Calculated results with some random noise added

Formula  System  Functional  Remark  (-1/-2) CTL above the VBM [eV]
aluminium nitride (AlN)  sulfur-sulfur pair (S_{N}–S_{N})  approximate HSE  at or just beyond a band edge in HSE06  5.6